Estimated by a model fitted to DFT

{"formula": "β-Si3N4", "case": "defect pair of Mg incorporated on the Si sublattice and C incorporated on the Si sublattice (Mg(Si)–C(Si))", "xc": "surrogate HSE", "binding energy Eb (C(Si)²⁻ + Mg(Si)²⁻ -> (C(Si)-Mg(Si))⁴⁻, positive = bound) [eV]": -1.02}
{"formula": "2H-WS2", "sg": "P63/mmc", "case": "Se on S's site next to Se on S's site", "xc": "estimated HSE", "binding energy Eb (Se(S)⁰ + Se(S)⁰ -> (Se(S)-Se(S))⁰, positive = bound) [eV]": -0.1}
{"formula": "4H-SiC", "sg": "P63mc", "case": "Be on Si's site next to vanadium (V, which isn't a vacancy) on Si's site", "xc": "estimated HSE", "binding energy Eb (Be(Si)¹⁻ + vanadium(Si)¹⁺ -> (Be(Si)-vanadium(Si))⁰, positive = bound) [eV]": 0.72}
{"formula": "monoclinic InGaZnO4 (indium gallium zinc oxide)", "sg": "P2/m", "case": "defect pair of Ti incorporated on the Ga sublattice and Lu incorporated on the Zn sublattice (Ti(Ga)–Lu(Zn)), ordered alloy structure", "xc": "surrogate HSE", "binding energy Eb (neutral pair from neutral constituents, positive = bound) [eV]": -0.18}
{"formula": "cubic diamond (C)", "case": "defect pair of a substitutional O dopant and a substitutional F dopant (O(C)–F(C))", "xc": "surrogate HSE", "binding energy Eb (F(C)²⁺ + O(C)¹⁺ -> (F(C)-O(C))³⁺, positive = bound) [eV]": 3.7}
{"formula": "GaSb (gallium antimonide)", "case": "defect pair of Zr incorporated on the Ga sublattice and Zn incorporated on the Ga sublattice (Zr(Ga)–Zn(Ga))", "xc": "ML-estimated HSE", "binding energy Eb (EF = Ev + Eg/2, positive = bound) [eV]": 0.24}
{"formula": "monoclinic HfO2", "sg": "P21/c", "case": "Br on O's site next to N on O's site", "xc": "ML-predicted HSE", "binding energy Eb (neutral pair from neutral constituents, positive = bound) [eV]": 4.11}
{"formula": "monoclinic ZrO2", "case": "defect pair of In incorporated on the Zr sublattice and Hf incorporated on the Zr sublattice (In(Zr)–Hf(Zr))", "xc": "ML-HSE", "binding energy Eb (EF = Ev + Eg/2, positive = bound) [eV]": 0.01}
{"formula": "beta-Ga2O3", "sg": "C2/m", "case": "defect pair of La incorporated on the Ga sublattice and C incorporated on the O sublattice (La(Ga)–C(O))", "xc": "ML-estimated HSE", "binding energy Eb (C(O)³⁺ + La(Ga)⁰ -> (C(O)-La(Ga))³⁺, positive = bound) [eV]": 0.34}
{"formula": "wurtzite ZnO", "sg": "P63mc", "case": "Si on Zn's site next to Zr on Zn's site", "xc": "ML-estimated HSE", "binding energy Eb (Si(Zn)²⁺ + Zr(Zn)²⁺ -> (Si(Zn)-Zr(Zn))⁴⁺, positive = bound) [eV]": -1.65}
{"formula": "AlN (aluminum nitride)", "case": "defect pair of Sc incorporated on the Al sublattice and P incorporated on the Al sublattice (Sc(Al)–P(Al))", "xc": "ML-HSE", "binding energy Eb (P(Al)²⁺ + Sc(Al)⁰ -> (P(Al)-Sc(Al))²⁺, positive = bound) [eV]": 0.13}
{"formula": "wurtzite GaN", "sg": "P63mc", "case": "Mn on Ga's site next to Mn on Ga's site", "xc": "ML-HSE", "binding energy Eb (Mn(Ga)⁰ + Mn(Ga)¹⁺ -> (Mn(Ga)-Mn(Ga))¹⁺, positive = bound) [eV]": 0.55}
{"formula": "Si2N2O", "sg": "Cmc21", "case": "N on Si's site next to Na on Si's site", "xc": "ML-predicted HSE", "binding energy Eb (N(Si)⁰ + Na(Si)²⁻ -> (N(Si)-Na(Si))²⁻, positive = bound) [eV]": 2.57}
{"formula": "α-quartz SiO2", "sg": "P3221", "case": "Lu on Si's site next to interstitial H", "xc": "surrogate HSE", "binding energy Eb (Lu(Si)¹⁻ + H(i)¹⁺ -> (Lu(Si)-H(i))⁰, positive = bound) [eV]": 2.16}
{"formula": "Ge", "case": "defect pair of the Ni interstitial and a vacancy (Ni(i)–V(Ge))", "xc": "surrogate HSE", "binding energy Eb (V(Ge)⁰ + Ni(i)⁰ -> (V(Ge)-Ni(i))⁰, positive = bound) [eV]": 1.31}
{"formula": "GaAs (gallium arsenide)", "case": "defect pair of Si incorporated on the As sublattice and Cl incorporated on the As sublattice (Si(As)–Cl(As))", "xc": "ML-predicted HSE", "binding energy Eb (EF = Ev + Eg/2, positive = bound) [eV]": 0.58}
{"formula": "CuAu-I ordered InGaAs2", "sg": "P-4m2", "case": "Si on In's site next to interstitial Cl, an ordered alloy", "xc": "estimated HSE", "binding energy Eb (Si(In)¹⁺ + Cl(i)¹⁺ -> (Si(In)-Cl(i))²⁺, positive = bound) [eV]": 0.08}
{"formula": "rutile TiO2", "sg": "P42/mnm", "case": "N on O's site next to Si on O's site", "xc": "ML-predicted HSE", "binding energy Eb (N(O)¹⁻ + Si(O)⁶⁺ -> (N(O)-Si(O))⁵⁺, positive = bound) [eV]": 1.41}
{"formula": "bixbyite In2O3", "sg": "Ia-3", "case": "defect pair of Hf incorporated on the In sublattice and Ga incorporated on the O sublattice (Hf(In)–Ga(O))", "xc": "surrogate HSE", "binding energy Eb (EF = Ev + Eg/2, positive = bound) [eV]": -1.06}
{"formula": "Si", "case": "defect pair of the Be interstitial and a substitutional Cu dopant (Be(i)–Cu(Si))", "xc": "ML-HSE", "binding energy Eb (neutral pair from neutral constituents, positive = bound) [eV]": 1.88}
{"formula": "corundum (Al2O3)", "case": "defect pair of the N interstitial and Cl incorporated on the O sublattice (N(i)–Cl(O))", "xc": "ML-estimated HSE", "binding energy Eb (p-type limit, EF = Ev, positive = bound) [eV]": -0.63}
{"formula": "2H-MoS2", "sg": "P63/mmc", "case": "Al on Mo's site next to Cu on Mo's site", "xc": "estimated HSE", "binding energy Eb (Al(Mo)¹⁻ + Cu(Mo)⁰ + h⁺ -> (Al(Mo)-Cu(Mo))⁰, positive = bound) [eV]": 0.71}
{"formula": "tetragonal SnO", "case": "defect pair of the H interstitial and Li incorporated on the Sn sublattice (H(i)–Li(Sn))", "xc": "ML-predicted HSE", "binding energy Eb (neutral pair from neutral constituents, positive = bound) [eV]": 1.32}
{"formula": "tetragonal TiSrO3", "sg": "I4/mcm", "case": "defect pair of the K interstitial and a Sr vacancy (K(i)–V(Sr))", "xc": "estimated HSE", "binding energy Eb (V(Sr)⁰ + K(i)¹⁺ -> (V(Sr)-K(i))¹⁺, positive = bound) [eV]": 0.91}
{"formula": "HfSiO4", "sg": "I41/amd", "case": "C on Hf's site next to W on Hf's site", "xc": "ML-predicted HSE", "binding energy Eb (C(Hf)⁰ + W(Hf)¹⁺ -> (C(Hf)-W(Hf))¹⁺, positive = bound) [eV]": 0.71}
{"formula": "cubic BN", "sg": "F-43m", "case": "defect pair of Zr incorporated on the B sublattice and Cd incorporated on the B sublattice (Zr(B)–Cd(B))", "xc": "estimated HSE", "binding energy Eb (Cd(B)¹⁻ + Zr(B)¹⁻ -> (Cd(B)-Zr(B))²⁻, positive = bound) [eV]": 0.12}
{"formula": "rutile SnO2", "sg": "P42/mnm", "case": "C on Sn's site next to N on O's site", "xc": "surrogate HSE", "binding energy Eb (neutral pair from neutral constituents, positive = bound) [eV]": 0.8}
{"formula": "zircon (ZrSiO4)", "case": "defect pair of the H interstitial and Mg incorporated on the Zr sublattice (H(i)–Mg(Zr))", "xc": "ML-predicted HSE", "binding energy Eb (Mg(Zr)²⁻ + H(i)¹⁻ -> (Mg(Zr)-H(i))³⁻, positive = bound) [eV]": -0.72}
{"formula": "CdTe (cadmium telluride)", "case": "defect pair of Nb incorporated on the Cd sublattice and Br incorporated on the Te sublattice (Nb(Cd)–Br(Te))", "xc": "ML-estimated HSE", "binding energy Eb (Br(Te)¹⁺ + Nb(Cd)¹⁺ -> (Br(Te)-Nb(Cd))²⁺, positive = bound) [eV]": -0.15}
{"formula": "monoclinic ordered Hf0.5Zr0.5O2", "sg": "Pc", "case": "defect pair of Ta incorporated on the Zr sublattice and In incorporated on the Hf sublattice (Ta(Zr)–In(Hf)), ordered alloy structure", "xc": "ML-predicted HSE", "binding energy Eb (In(Hf)⁰ + Ta(Zr)¹⁺ -> (In(Hf)-Ta(Zr))¹⁺, positive = bound) [eV]": 0.1}